# Predictions of a model fitted to DFT for materials that may not exist (not simulated directly)

Calculations on niobium indium carbide (R3̄m) with ML-DFT-r2SCAN yield a predicted energy band gap of 0.0 eV.